Estimated by a model fitted to DFT

4H-SiC (P6_3mc), nitrogen hopping between interstitial positions, triply positive by ML-DFT-r2SCAN → migration barrier 1.64 eV
zinc-blende CdTe (F-43m), diffusion of the Ti(Cd)-Vac(Cd) complex, triply negative by surrogate DFT-HSE06 → migration barrier 1.43 eV
rhombohedral YOF (R-3m), bromine hopping between interstitial positions, singly negative by ML-predicted DFT-r2SCAN → migration barrier 1.18 eV
zinc-blende ZnSe (F-43m), diffusion of the Fe(Zn)-Vac(Zn) complex, triply negative by surrogate DFT-HSE06 → migration barrier 1.26 eV